Surrogate-model predictions

1. SiC, Hf_Si with a neighbouring V_Si [0], 3C: surrogate HSE06 migration barrier 5.43 eV
2. HfO2 (space group Pca21), one F atom in an interstitial position and the Mn_i defect side by side: ML-HSE06 fixed-charge binding energy (q = +2) 0.85 eV
3. hexagonal GaN, nearest-neighbour pair of S at a site normally held by N and one C atom in an interstitial position: ML-estimated HSE06 binding energy, neutral complex from neutral partners 0.81 eV
4. silicon, complex of a bismuth atom occupying a silicon site and a Li_i interstitial: ML-predicted HSE06 binding energy, neutral complex from neutral partners 0.18 eV
5. β-Ga2O3 (space group C2/m), single Sn atom replacing Ga paired with an interstitial Mn atom at nearest-neighbour distance: surrogate HSE06 (remark: shallow levels aren't counted) E_C − ε(+3/+2) 2 eV
6. θ-Al2O3, N_O substitution beside a Fe_Al substitution: surrogate HSE06 energy released by the reaction Fe_Al(0) + N_O(0) → Fe_Al–N_O(0) 0.6 eV
7. Hf0.5Zr0.5O2 in hafnia's polar orthorhombic form, with Hf and Zr in alternate (001) planes, Zr vacancy beside Y substituting for Zr: ML-HSE06 (remark: shallow levels aren't counted) position of the -2/-3 level above the VBM 1.89 eV